Machine-learning estimates for materials that may not exist (not calculations)

| Formula | Symmetry | Case | Functional | Ionization potential (IP) [eV] |
|---|---|---|---|---|
| FeZr<sub>2</sub>MgBa<sub>2</sub>Sb<sub>4</sub>(10-12) | No. 156 | - | ML-DFT (r2SCAN) | 3.54 |
| C<sub>16</sub>H<sub>17</sub>NO<sub>2</sub>S(110) | No. 4 | - | ML-r²SCAN+rVV10 | 5.45 |
| TiYCs<sub>2</sub>O<sub>3</sub>N(001) | No. 11 | - | ML-r²SCAN+rVV10 | 2.23 |
| monoclinic MgCuO2 | C2/m | (10-1)-oriented surface | ML-r²SCAN+U | 5.18 |
| In<sub>2</sub>CuO<sub>4</sub>(001) | No. 2 | - | ML-r²SCAN+U+rVV10 | 6.39 |
| Ga<sub>2</sub>ZnBeLi<sub>2</sub>P<sub>4</sub>(114) | No. 115 | - | ML-r²SCAN+rVV10 | 4.66 |
| Zn<sub>2</sub>Ba<sub>2</sub>As<sub>3</sub>(401) | No. 12 | - | ML-r²SCAN+rVV10 | 3.10 |
| Ti<sub>3</sub>Sr<sub>6</sub>Te<sub>2</sub>O<sub>18</sub>(011) | No. 71 | - | ML-DFT (r2SCAN) | 5.35 |
| NiF<sub>2</sub>(111) | No. 60 | - | ML-r²SCAN+U | 7.66 |
| ZnHgS<sub>2</sub>(102) | No. 122 | - | ML-r²SCAN+rVV10 | 6.08 |
| YK<sub>3</sub>Sb<sub>2</sub>O<sub>6</sub>(0001) | No. 164 | - | ML-DFT (r2SCAN) | 3.81 |
| PaNiLiS<sub>3</sub>(001) | No. 11 | - | ML-DFT (r2SCAN) | 4.40 |